Estimated by a model fitted to DFT

surrogate r2SCAN+rVV10 gives Rh(001) on HfSi(210) (FeB type) (remark: this method has passed no lab check, and failed one on pairs that react) a work of separation of 5.29 J/m².

surrogate r2SCAN+rVV10 predicts that CuAu(101) on SiO2(101) (α-cristobalite structure) (remark: this method failed a lab check: a work of adhesion's change between two substrates) has a work of separation of 0.4 J/m².

surrogate r2SCAN+rVV10 gives Fe(100) (Im-3m) on top of RbCaF3(100) (Pm-3m) (remark: this method failed a lab check: work of separation) a work of separation of 0.4 J/m².

surrogate r2SCAN+rVV10 predicts that Bi2O2Se(112) (I4/mmm) on top of K2PtCl4(201) (P4/mmm) has a work of separation of 0.38 J/m².